Crystal; Space group; Functional; Remark; Highest zone-center phonon frequency [cm-1]
SrZnCuF₆; No. 102; ML-r2SCAN+U; without LO-TO splitting; 515
HgCdZn₂S₄; No. 121; ML-DFT (r2SCAN); without LO-TO splitting; 314
Pr₂ThSe₅; No. 157; ML-DFT (r2SCAN); without LO-TO splitting; 195
CrPO₄; No. 12; ML-r2SCAN+rVV10; without LO-TO splitting; 1173
BaRaIn2Cu2O8; P-1; ML-DFT (r2SCAN); without LO-TO splitting; 662
KSr₃LaCo₃O₁₀; No. 1; ML-r2SCAN+U; without LO-TO splitting; 661
Be₃P₂; No. 198; ML-r2SCAN+rVV10; without LO-TO splitting; 644
GaNb₄Te₄Se₄; No. 216; ML-r2SCAN+rVV10; without LO-TO splitting; 296
Mg(NO₃)₂; No. 148; ML-DFT (r2SCAN); without LO-TO splitting; 1473
InGa2Ta3N8; R-3m; ML-DFT (r2SCAN); without LO-TO splitting; 798
Na₁₂NbV₃Se₉S₃O₄; No. 2; ML-DFT (r2SCAN); without LO-TO splitting; 879
KBi₅Te₈; No. 216; ML-r2SCAN+rVV10; without LO-TO splitting; 152
Ba₃Sc(BO₃)₃; No. 148; ML-DFT (r2SCAN); without LO-TO splitting; 1289
Fr₂HgF₄; No. 139; ML-DFT (r2SCAN); without LO-TO splitting; 362
CaGdTiNbO₇; No. 74; ML-DFT (r2SCAN); without LO-TO splitting; 864
Tl₂InGaS₂P₂; No. 5; ML-r2SCAN+rVV10; without LO-TO splitting; 387
Sn₃O₂S₄; No. 156; ML-r2SCAN+rVV10; without LO-TO splitting; 581
YAgF₆; No. 148; ML-DFT (r2SCAN); without LO-TO splitting; 555
Tl₄PbU₃O₁₂; No. 229; ML-hybrid DFT (HSE06); without LO-TO splitting; 753
YB₂Nb₂; No. 127; ML-DFT (r2SCAN); without LO-TO splitting; 591
NaTaN₂; No. 122; ML-r2SCANh; without LO-TO splitting; 961
BaRaSn₃O₈; No. 151; ML-DFT (r2SCAN); without LO-TO splitting; 695
CuTa3O8; P-62m; ML-DFT (r2SCAN); without LO-TO splitting; 922
Ca₂GeO₄; No. 14; ML-DFT (r2SCAN); without LO-TO splitting; 812
Fe₃GeMo₄O₁₆; No. 4; ML-r2SCANh; without LO-TO splitting; 926
Rb₂BeSiSe₄; No. 70; ML-r2SCANh; without LO-TO splitting; 561
Ce₆ScIn₃Sb₂O₉; No. 148; ML-DFT (r2SCAN); without LO-TO splitting; 542
AgCu₃S₈; No. 148; ML-DFT (r2SCAN); without LO-TO splitting; 483
Zr₅TlSb₄As; No. 166; ML-r2SCAN+rVV10; without LO-TO splitting; 248
V₂MoWO₁₁; No. 62; ML-DFT (r2SCAN); without LO-TO splitting; 1098
LaInN₂; No. 33; ML-DFT (r2SCAN); without LO-TO splitting; 595
Ag₃NbTe₄; No. 215; ML-r2SCAN+rVV10; without LO-TO splitting; 229